# Neural-network predictions

Formula, Functional, Remark, W_sep [J/m^2]
interface between Ba(110) and RuB₂(210) (ruthenium diboride type), ML-r2SCAN+rVV10, this method failed a lab check, 2.4
interface between In(101) and Ti-terminated TiB₂(0001) (aluminium diboride type), ML-r2SCAN+rVV10, this method failed a lab check, 3.3
Ni(111) on TiC(001) (rock salt structure), ML-r2SCAN+rVV10, this method failed a lab check, 3.4
interface between Fe(110) and MgO(110) (rock salt type), ML-r2SCAN+rVV10, this method failed a lab check, 2.3
interface between Au(111) and Ti-terminated Ti₂GaC(0001) (211 MAX type), ML-r2SCAN+rVV10, this method failed a lab check, 4.3
interface between Nb(110) and TaSi₂(0001) (C40 type), ML-r2SCAN+rVV10, this method failed a lab check, 4.8
TiN(001) on Hf-ended SrHfO3(101) (orthorhombic perovskite structure), ML-r2SCAN+rVV10, this method failed a lab check, 2.3
interface between Rh(001) and SrVO₃(110) (cubic perovskite type), ML-r2SCAN+rVV10, this method failed a lab check, 1.8